Machine-learning estimates, not calculations

crystal; theory; remark; work of separation [J/m²]
W2B(101) (I4/mcm)/CuAlSe2(101) (I-42d); ML-r2SCAN+rVV10; this method failed a lab check: work of separation; 2.43
Pmmn RuB2(100) on Pm-3m PdCu3(110); ML-r2SCAN+rVV10; -; 3.54
LaMg2(100) (Fd-3m)/ZrTe(10-10) (P-6m2); ML-r2SCAN+rVV10; -; 1.29
P-421m AgYTe2(001) on I-42d SiO2(110); ML-r2SCAN+rVV10; -; 1.36